Estimates for ideal, clean interfaces

According to ML-r2SCAN+rVV10, cubic GaN(110) on a cubic C(110) substrate has a work of separation of 2.9 J m⁻².
At the ML-r2SCAN+rVV10 level, orthorhombic PtSi(100) on a B2 TmTl(111) substrate shows a work of separation of 2.9 J m⁻².
According to ML-r2SCAN+rVV10, monoclinic Pd7Se2(001) on a cubic LuRh2(110) substrate has a work of separation of 3.4 J m⁻².
According to ML-r2SCAN+rVV10, hexagonal TaB2(10-12) on a rutile-type RuO2(100) substrate has a work of separation of 3.8 J m⁻².